# Approximate values from a learned model for materials that may not exist

With ML-r2SCAN+U, we obtain for monoclinic Mo$_2$CuO$_7$ (P2/c, #13) an E(lowest non-FM order) − E(FM) of -3 meV per magnetic atom.